Estimated by a model fitted to DFT

gallium nitride (100) [F-43m] on tin telluride (100) [Fm-3m] / ML-predicted r²SCAN+rVV10 / work of separation (WoS): 2.93 J/m2
ThRh3(110) [Pm-3m] on cobalt monogermanide (110) [C2/m] / ML-predicted r²SCAN+rVV10 / work of separation (WoS): 4.11 J/m2
Ce(111) on MgSiN2(100) (β-NaFeO2 structure) / ML-predicted r²SCAN+rVV10 (remark: this method failed its lab check) / interfacial cleavage energy: 2.26 J/m2
Sr2Sn(001) [Pnma] on Si3Ge(210) [P-4m2] [diamond structure (310)] / ML-predicted r²SCAN+rVV10 / work of separation (WoS): 1.77 J/m2
Im-3m Na(110) on P63/mmc InGaO3(10-10) / ML-predicted r²SCAN+rVV10 (remark: this method failed a lab check: work of separation) / work of separation (WoS): 1.5 J/m2
Ca4As2O(001) [I4/mmm] on Si3Ge(110) [P-4m2] [diamond structure (100)] / ML-predicted r²SCAN+rVV10 / work of separation (WoS): 1.05 J/m2
cadmium uranate (010) [Cmmm] on zirconium germanate (001) [I41/a] / ML-predicted r²SCAN+rVV10 / work of separation (WoS): 0.85 J/m2
PdGa(111) [P213] on yttrium fluorosulfide (0001) [P63/mmc] / ML-predicted r²SCAN+rVV10 (remark: this method failed a lab check: work of separation) / work of separation (WoS): 0.64 J/m2
Im-3m Mo(110) on Fm-3m Na2Te(110) / ML-predicted r²SCAN+rVV10 (remark: this method failed a lab check: work of separation) / work of separation (WoS): 1.23 J/m2
hafnium oxide (110) [Fm-3m] on barium magnesium niobate (11-20) [P-3m1] / ML-predicted r²SCAN+rVV10 / work of separation (WoS): 1.71 J/m2
film of hafnium(0001) on lithium chloride (110) / ML-predicted r²SCAN+rVV10 (remark: this method failed a lab check: a work of adhesion's change between two substrates) / interfacial cleavage energy: 0.79 J/m2
film of iridium(111) on lanthanum aluminate (10−10) / ML-predicted r²SCAN+rVV10 (remark: this method failed a lab check: a work of adhesion's change between two substrates) / interfacial cleavage energy: 1.27 J/m2
Y(0001) on MoB(110) (α-MoB structure) / ML-predicted r²SCAN+rVV10 (remark: this method has passed no lab check, and failed one on pairs that react) / interfacial cleavage energy: 3.45 J/m2
I4/mmm In(001) on Pm-3m HoHg(100) / ML-predicted r²SCAN+rVV10 / work of separation (WoS): 2.2 J/m2
Ta2GaC(0001) [P63/mmc] on nickel arsenide (10-11) [P63/mmc] / ML-predicted r²SCAN+rVV10 / work of separation (WoS): 4.14 J/m2
KDyS2(0001) [R-3m] on AgLaOS(001) [P4/nmm] / ML-predicted r²SCAN+rVV10 / work of separation (WoS): 0.99 J/m2